- YTaB₄ (P6/mmm, #191): ML-r2SCAN reflectance dip wavelength 489 nm
- Na₄Ga₂S (C2/m, #12): ML-r2SCAN interband imaginary permittivity ε″ at 1 eV 10.3
- GeCrO₄ (P2/c, #13): ML-r²SCAN + SOC spin-splitting parameter α of the conduction band 0.0000 eV Å
- CaPdAs (Pmmn): ML-r2SCAN unscreened plasma energy (minimum over polarisation directions) 1.80 eV
- junction between InAs₁₋ₓPₓ (x = 0.6875) and InₓGa₁₋ₓP (x = 0.8125), strained to InP (001): ML-HSE06 + SOC predicted E_g(InAs₀.₃₁₂₅P₀.₆₈₇₅) 1.02 eV
- Sc₄MnGe₅ (P4/mmm, #123): ML-r2SCAN sound velocity v_T (shear mode) 3.08 km s⁻¹
- Mg₆GeSn₂ (P6̄2m, #189): ML-r2SCAN largest principal plasma frequency 3.50 eV
- Mo3BO (R-3c): ML-r2SCAN interband imaginary permittivity ε″ at 0.75 eV 47.6
- samarium arsenate (P1̄, #2): ML-HSE06 sub-gap reflectivity R 0.086
- Sc3MgAl3Sn2 (P-62m): ML-r2SCAN plasmonic FOM (−Re ε/Im ε) at 633 nm 0.04
- CaPr₂In₂O₇ (P4₂/mnm, #136): ML-r2SCAN elastic modulus c13 105 GPa
- MgHfSO₆ (P3̄1c, #163): ML-r²SCAN + SOC spin-splitting parameter α of the conduction band 0.0000 eV Å
- BaNp(SbO4)2 (C2/c): ML-r²SCAN and HSE06 ionic contribution to the dielectric constant 10.1
- Sr₃Al₄Ni₂Ge₄Au (Cmmm, #65): ML-r2SCAN Re ε_r at 633 nm wavelength 1.8
- Hf₂CoAu (P4/mmm, #123): ML-r2SCAN VLT (10 nm film) 36.0 %
- Ca₆La₂Zn₉Ir (P6₃/mmc, #194): ML-r2SCAN reflectance at a wavelength of 450 nm 57.0 %
- Bi₂CS (R3̄m, #166): ML-r2SCAN reflectance at a wavelength of 550 nm 53.2 %
- Li5BiS4 (Immm), at 300 K: ML-r2SCAN lattice thermal conductivity along the c axis 1.74 W/m-K
- PuCoIn (P6̄2m, #189): ML-r2SCAN ρλ figure of merit along the worst transport axis 31.8 ×10⁻¹⁶ Ω m²
- Ca8Rh2N (C2/m): ML-r²SCAN+rVV10 reflectance at a wavelength of 450 nm 42.2 %
- amorphous Si65Se35 oxide: ML-r²SCAN+rVV10 (remark: a learned potential made the glass) mean bond length 1.692 Å
- Pt₂Se₃S (P3m1, #156): ML-r²SCAN+rVV10 phonon free energy F_ph(1000 K) -371 meV/atom
- Ti₅Si₅Sn₆Ge₅Sb₄ (P4mm, #99): ML-r2SCAN mean atomic volume 19.6 Å3/atom
- Y₂Bi₅Au₃F₃₀ (Fm3̄m, #225): ML-r²SCAN shifted to the HSE06 gap absorption threshold for vertical transitions at α = 10 μm⁻¹ 3.98 eV